compound; space group; system; functional; result
Mg6Sn7O20; P-1; -; ML-r²SCAN; hole effective mass mh* 7 m0
Rb2NaZn2H5C4O14; P2_1/c, no. 14; -; ML-r2SCAN+rVV10; conduction-band effective mass 0.6 m0
SnCrO4; Pnma; (011) surface; ML-r2SCAN+U+rVV10; surface energy γ 0.9 J/m2
Cu3SiAg3P10; I-42d; (116) surface; ML-r²SCAN; ionization energy 5.1 eV